Surrogate-model predictions

| Formula | Symmetry | Case | Method | Remark | Result |
|---|---|---|---|---|---|
| monoclinic HfO2 | P21/c | nearest-neighbor pair of a vacant O site and P on the Hf site | surrogate HSE06 | shallow levels aren't counted | location of ε(+3/+1) above the valence band edge 3.41 eV |
| alpha-Al2O3 | R-3c | nearest-neighbour configuration of the Sb_Al substitutional defect and N at a site normally held by O | ML-estimated HSE06 | - | binding energy (positive if they attract) (Fermi level at mid-gap) 2.22 eV |
| wurtzite GaN | - | Si atom occupying a N site beside substitutional F on the N sublattice | surrogate HSE06 | - | binding energy (positive if they attract) (Fermi level at mid-gap) 1.24 eV |
| 4H-SiC | - | vanadium interstitial next to the Cr interstitial | ML-predicted HSE06 | shallow levels aren't counted | transition level below conduction band (0/-1) 0.11 eV |
| monoclinic ZrO2 | - | complex of substitutional barium on the zirconium sublattice and strontium at a zirconium site | ML-estimated HSE06 | shallow levels aren't counted | location of ε(0/-2) above the valence band edge 1.59 eV |
| SiO2 | P3221 | Hf atom at an interstitial site in charge state +1, α-quartz | ML-r2SCAN | - | kinetic barrier to long-range diffusion 1.06 eV |
| monoclinic Ga2O3 | - | S at an O site paired with an extra, interstitial Be atom | surrogate HSE06 | - | defect-pair binding energy for S_O(0) + Be_i(+2) → S_O–Be_i(+2) -0.04 eV |
| zinc-blende GaAs | F-43m | Br_As-V_As pair | surrogate HSE06 | shallow levels aren't counted | ε(+1/-1) above the valence band maximum 1.18 eV |